Estimates, from a fitted model

# ML-estimated lattice thermal conductivity [W/(m K)]; ML-estimated formation enthalpy per atom [eV/atom]; ML-estimated temperature of fusion [K]; ML-estimated thermal conductivity [W/(m K)]
Nb$_{0.85}$CoP$_{0.7}$Sb$_{0.3}$ = 7.0, -0.68, 1709, 6.9
Sn$_{0.94}$Si$_{0.06}$ = 4.3, -0.01, 506, 29.4
RuGe$_{0.27}$Sb$_{2}$Te$_{0.73}$ = 1.6, -0.29, 1217, 2.24
Mg1 Te4 Tm2 = 2.2, -1.4, 1585, 1.50
Ir1 O1 Sn2 = 5.4, -0.8, 1448, 15.8
S8 Ti6 Tm1 = 5.7, -1.6, 1921, 2.31
Se4 Sr3 = 1.9, -1.9, 1451, 1.22
Tl$_{0.9}$In$_{0.7}$Si$_{0.3}$Se$_{2}$ = 0.44, -0.55, 894, 0.375
Fe$_{0.26}$Ni$_{0.74}$As = 4.5, -0.31, 1118, 11.0
I1 Sb2 Te1 = 0.76, -0.16, 756, 0.74
Au20 Ga14 Sr7 = 1.7, -0.51, 1149, 18.6
SrCd$_{2}$H$_{2}$C$_{2}$N$_{4}$ = 2.0, -0.25, 925, 1.61
La0.105Ce0.035Co4Sb11.68 = 5.9, -0.18, 1156, 7.1
Co$_{0.45}$Zr$_{2.55}$Y = 3.0, -0.16, 1295, 2.72
As$_{0.8}$P$_{0.2}$O$_{2}$ = 1.7, -1.6, 719, 1.88
FeAs$_{0.27}$Sb$_{0.73}$ = 3.2, -0.13, 1249, 2.60
As2 Te1 V1 = 4.9, -0.35, 1208, 3.61
EuCrSb3 = 1.8, -0.54, 1148, 3.59
As1 Pt1 Te2 = 3.5, -0.35, 1066, 3.14
Ba2 Mg2 Si3 [C2/m, #12] = 2.0, -0.44, 1338, 1.67
RuGe$_{0.76}$Sb$_{2}$Te$_{0.24}$ = 2.1, -0.26, 1234, 2.14
Al2 Cu5 Zr1 [P6$_{3}$/mmc, #194] = 4.2, -0.32, 1369, 29.7
ScAuLa$_{0.08}$Sn$_{0.92}$ = 5.9, -0.8, 1585, 4.20
PbTe$_{0.5445}$O$_{0.0055}$Se$_{0.35}$S$_{0.1}$ = 1.0, -0.41, 1150, 0.97
Pb$_{0.78}$Ge$_{0.22}$S = 0.61, -0.47, 1019, 0.64
Yb$_{0.564}$Eu$_{0.376}$Fe$_{4}$Sb$_{12.07}$ [Im-3, #204] = 1.3, -0.20, 1152, 1.54
LaGeTe3 = 0.9, -1.0, 1219, 0.66
Hf6 In3 Sb11 = 2.1, -0.49, 1459, 10.2
B1 Cu1 Te2 = 8, -0.02, 1166, 9.7
As2 Cu1 = 2.3, -0.07, 863, 12.7
LaGaAu = 2.2, -0.77, 1396, 7.6